Surrogate-model predictions

[estimated HSE06] HfZrO4 in Pc, interstitial copper diffusion, ordered ferroelectric, charge 0: migration barrier = 1.21 eV
[ML-estimated r2SCAN] SiC, Ru_C bound to a nearest-neighbour C vacancy in charge state +2, 3C: activation energy for migration = 6.03 eV
[estimated HSE06] rutile GeO2 in P42/mnm, complex of P at a site normally held by Ge and one As atom in place of a host Ge atom at nearest-neighbour separation: energy gain upon As_Ge(+1) + P_Ge(+1) → As_Ge–P_Ge(+2) = -0.25 eV
[surrogate HSE06] α-quartz SiO2 in P3221, Ca on Si's site next to N on O's site: binding energy for all-neutral constituents = 2.66 eV
[ML-predicted HSE06] monoclinic HfO2, vacant Hf site and the Br_O substitutional defect side by side: binding energy (Fermi level at the host's own trapped hole's level) = 1.36 eV
[ML-HSE06] bulk hexagonal BN, Ga on the B sublattice with the Y-on-B substitution as its nearest neighbour (remark: shallow levels aren't counted): transition level above valence band (0/-1) = 4.75 eV
[ML-HSE06] wurtzite AlN in P63mc, C on N's site next to Fe on Al's site (remark: shallow levels aren't counted): thermodynamic -1/-2 level above the valence band = 4.46 eV
[ML-estimated r2SCAN] HfSiO4, P_O bound to a nearest-neighbour O vacancy with charge 0, zircon-type: migration barrier = 3.2 eV
[ML-predicted HSE06] monoclinic ZrO2 in P21/c, Si on the Zr sublattice in the first coordination shell of the Se-on-O substitution: fixed-charge binding energy for Se_O(0) + Si_Zr(-2) → Se_O–Si_Zr(-2) = 0.95 eV
[ML-estimated HSE06] zinc-blende GaAs in F-43m, 1NN complex of one Zn atom in place of a host Ga atom with a single F atom replacing As: binding energy of the complex formed via F_As(0) + Zn_Ga(-1) → F_As–Zn_Ga(-1) = 0.5 eV
[ML-HSE06] Al2O3, +3 state of Bi_i, θ-phase: long-range migration barrier = 1.69 eV
[surrogate HSE06] diamond, nearest-neighbor pair of interstitial F and Mg in place of one C atom: binding energy for Mg_C(0) + F_i(-1) → Mg_C–F_i(-1) = 2.72 eV